None of the values below was calculated or measured; each is a machine-learned estimate of what the named method would yield. Some random noise has been added.

Method: surrogate HSE06; property: total vacancy-dopant binding energy; structure: a dopant-vacancy complex of composition NC2V in Si (Fd-3m) (remark: all defects neutral); value: 3.50 eV.
The neutral-pair binding energy (positive when the pair is more stable than its separate neutral parts) for a defect pair in SiGe (F-43m) with the As_Si substitutional defect next to Pd at a site normally held by Si, according to surrogate HSE06, is about 1.3 eV.
[surrogate HSE06] The trap binding energy (last interstitial only, all species neutral, positive if trapped) for Ag at an interstitial site attached to a dopant-vacancy complex of composition S3V in germanium is 2.5 eV.
For the neutral binding energy (referenced to the two isolated neutral defects, positive if pairing is favoured) for a substitutional Li atom directly beside a substitutional Ca atom in germanium, the surrogate HSE06 value is 2.58 eV.
